A fitted model's guesses for known or invented materials:

Calculations on CaLa₃Fe₅Si₄N in P31m, #157 with ML-DFT-r2SCAN yield a reflectance at a wavelength of 633 nm of 47.6 %.
With ML-DFT-r2SCAN, we obtain for Hf₂Ti₄Si₁₃B₆ in P3m1, #156 a reflectance at a wavelength of 633 nm of 50.4 %.
Calculations on Ca₁₀SnAs in Fmm2, #42 with ML-DFT-r2SCAN yield a reflectance at a wavelength of 633 nm of 55.0 %.
With ML-DFT-r2SCAN, we obtain for AgGeS₂ in Pmn2₁, #31 a reflectance at a wavelength of 633 nm of 27.8 %.
With ML-DFT-r2SCAN, we obtain for MnPtCuSn in F4̄3m, #216 a reflectance at a wavelength of 633 nm of 44.5 %.
Calculations on Y₆BiSb₅ in C2/m, #12 with ML-r2SCAN+rVV10 yield a reflectance at a wavelength of 633 nm of 40.1 %.
With ML-DFT-r2SCAN, we obtain for Gd₂Ga₁₇ in R3̄m, #166 a reflectance at a wavelength of 633 nm of 77.2 %.
With ML-DFT-r2SCAN, we obtain for Ca₂Rh₄Ge₃Sn in P4̄m2, #115 a reflectance at a wavelength of 633 nm of 61.3 %.